Machine-learning estimates, not calculations

{"formula": "SnO2", "sg": "P42/mnm", "case": "Fe_i diffusion, rutile, doubly positive", "xc": "ML-estimated r2SCAN", "migration barrier [eV]": 0.76}
{"formula": "TiC", "sg": "Fm-3m", "case": "vacancy-mediated palladium diffusion on the titanium sublattice, rock-salt", "xc": "surrogate r2SCAN", "migration barrier [eV]": 4.79}
{"formula": "Ge", "sg": "Fd-3m", "case": "Au_i diffusion, diamond-cubic, singly negative", "xc": "ML-estimated r2SCAN", "migration barrier [eV]": 0.55}
{"formula": "Si", "sg": "Fd-3m", "case": "Cl_i diffusion, diamond-cubic, singly negative", "xc": "ML-HSE06", "migration barrier [eV]": 1.19}